Surrogate-model predictions

## monoclinic HfO2 [P21/c], nearest-neighbour configuration of a single Li interstitial and an interstitial C atom
estimated HSE06 results
binding energy (positive if they attract) (C_i(-2) + Li_i(+1) → C_i–Li_i(-1)): 1.14 eV